{"compound": "Bi (0001) deposited on C-ended tungsten carbide-type MoC (0001)", "method": "ML-r2SCAN+rVV10", "remark": "this method failed a lab check", "work of separation [J m-2]": 1.63}
{"compound": "Ca (111) deposited on wurtzite-type GaN (10−10)", "method": "ML-r2SCAN+rVV10", "remark": "this method failed a lab check", "work of separation [J m-2]": 2.04}
{"compound": "Pb (001) deposited on α-MoB-type MoB (112)", "method": "ML-r2SCAN+rVV10", "remark": "this method failed a lab check", "work of separation [J m-2]": 1.61}
{"compound": "Zn (0001) deposited on Ca-ended orthorhombic perovskite-type CaZrO3 (010)", "method": "ML-r2SCAN+rVV10", "remark": "this method failed a lab check", "work of separation [J m-2]": 0.85}
{"compound": "Sb (0001) deposited on rock salt-type ScN (001)", "method": "ML-r2SCAN+rVV10", "remark": "this method failed a lab check", "work of separation [J m-2]": 0.49}
{"compound": "Ru (0001) deposited on MoSi-ended A15-type Mo3Si (001)", "method": "ML-r2SCAN+rVV10", "remark": "this method failed a lab check", "work of separation [J m-2]": 4.69}
{"compound": "CoAl (110) deposited on delafossite-type CuAlO2 (01−12)", "method": "ML-r2SCAN+rVV10", "remark": "this method failed a lab check", "work of separation [J m-2]": 1.40}
{"compound": "NiAl (110) deposited on B-ended aluminium diboride-type NbB2 (0001)", "method": "ML-r2SCAN+rVV10", "remark": "this method failed a lab check", "work of separation [J m-2]": 3.40}
{"compound": "Ru (0001) deposited on ζ-Fe2N-type Mo2C (101)", "method": "ML-r2SCAN+rVV10", "remark": "this method failed a lab check", "work of separation [J m-2]": 4.55}
{"compound": "Pt3Sn (111) deposited on β-YF3-type YF3 (010)", "method": "ML-r2SCAN+rVV10", "remark": "this method failed a lab check", "work of separation [J m-2]": 0.40}
{"compound": "Ru (0001) deposited on rock salt-type MgO (110)", "method": "ML-r2SCAN+rVV10", "remark": "this method failed a lab check", "work of separation [J m-2]": 2.16}
{"compound": "V (110) deposited on B-ended CuAl2-type Ta2B (001)", "method": "ML-r2SCAN+rVV10", "remark": "this method failed a lab check", "work of separation [J m-2]": 5.65}